Neural-network predictions for known or invented materials:

[ML-r2SCAN with HSE06 band edges] TaAl3/O-terminated diamond (001) (remark: this method failed a lab check): Schottky barrier Φn = 3.11 eV
[ML-r2SCAN+U] Na2MgZnCr2F12 [P63/m]: electron effective mass = 13.1 m₀
[ML-r²SCAN] IrNi2Ga4InCa [R-3m]: formation energy per atom = -0.43 eV atom⁻¹
[ML-r²SCAN] Nb impurity in Al at T = 850 K: Gibbs energy of GB segregation = -0.36 eV
[ML-HSE] Cu8Se [Cmmm]: estimated E_gap = 0.00 eV
[ML-r²SCAN] ErMgIn2 [Fm-3m]: ρ(300 K) = 11.2 micro-ohm cm
[ML-r²SCAN] TlSr3Li [Pmmn], (010) slab: electron work function = 2.54 eV
[ML-r²SCAN] SnNi13Fe3Zn2 [P-6m2]: estimated E_gap = 0.00 eV
[ML-r²SCAN] AgCH glass (atomic ratio Ag:C:H = 26:25:49, ρ = 1.795 g/cm³) (remark: a learned potential made the glass): DC dielectric constant = 9.6
[ML-r2SCAN+rVV10] I41/amd Mo2N(001) on Pnnm InS(010) (remark: this method failed a lab check): interfacial work of separation = 2.18 J/m²
[ML-r2SCAN+rVV10] P63/mmc MgMoN2(0001) on P41212 TeO2(101) (remark: this method failed a lab check): interfacial work of separation = 2.43 J/m²
[ML-r²SCAN] OsSn2Ag2Pa2Ca [R3]: G = 33.1 GPa
[ML-r²SCAN] Al2Mg3N4 [Pnna]: electronic contribution to the dielectric constant from r2SCAN = 4.48
[ML-r²SCAN] Sb3Pt in contact with a-HfSiO4 (remark: a learned potential made the glass): unrelaxed work of separation = 0.15 J/m²
[ML-r²SCAN] Ru6Sr4O18Cl [P3], (10-10) slab: electron work function = 4.81 eV
[ML-r2SCAN with HSE06's shift] amorphous La53W27Hf20 oxide (remark: a learned potential made the glass; this method failed a lab check): estimated optical gap E_opt from Tauc extrapolation = 4.45 eV
[ML-r2SCAN with HSE06's shift] Zr20.2Ta8Ge3.8O68 glass (remark: a learned potential made the glass; this method failed a lab check): estimated optical gap E_opt from Tauc extrapolation = 4.94 eV
[ML-HSE] CdScTmSi2B4O14 [Cm], (401) slab, from the bulk band edges (remark: 4f levels left out): E_vac − E_VBM = 8.64 eV
[ML-r²SCAN] Ga7Ag5 [C2/m]: G = 18.3 GPa
[ML-r2SCAN with HSE06's shift] SnAsTeS glass (atomic ratio Sn:As:Te:S = 24:15:34:27) (remark: a learned potential made the glass; this method failed a lab check): estimated optical gap E_opt from Tauc extrapolation = 0.64 eV
[ML-r2SCAN+rVV10] bilayer MnZnP2Se6 (remark: this method failed a lab check): work of adhesion = 0.260 J/m²
[ML-HSE06 with spin–orbit coupling] Al0.125Ga0.875As0.125P0.875/Al0.3125Ga0.6875As0.75P0.25 heterojunction, pseudomorphic on GaAs(001) (remark: this method failed a lab check): Ec(Al0.3125Ga0.6875As0.75P0.25) - Ec(Al0.125Ga0.875As0.125P0.875) = 0.26 eV
[ML-r2SCAN+rVV10 with HSE06 band edges] monolayer WSe2 on CoSi2(110) (remark: this method failed a lab check): Schottky barrier Φn = 0.86 eV
[ML-r²SCAN] RuNi4S4 [Fm-3m], (331) slab: electron work function = 4.93 eV
[ML-r2SCAN+rVV10 with HSE06 band edges] Ba4Na2O5 [P-1], Pt_Na center, defect formation energy minimized over growth conditions (remark: further charges may be stable): formation energy (EF = Eg/2) = 1.32 eV
[ML-r²SCAN] RuAs3 [Im-3]: G = 67 GPa
[ML-r²SCAN] FeTaB glass (atomic ratio Fe:Ta:B = 49:13:38) (remark: a learned potential made the glass): E_form = -0.08 eV atom⁻¹
[ML-HSE] Y2Ba2O5 [Pmm2]: high-frequency relative permittivity = 3.61
[ML-GW (G0W0 from r2SCAN)] PtAlNbO6 [Pna21]: estimated E_gap = 2.99 eV
[ML-r²SCAN] Zn6ScCa [R-3m]: ħω_p = 4.77 eV
[ML-r²SCAN] TaGaCa4O8 [P2_1/c], (011) slab, from the bulk band edges: E_vac − E_VBM = 4.99 eV
[ML-rev-vdW-DF2] Sn7La3 [Cmmm]: formation energy per atom = -0.64 eV atom⁻¹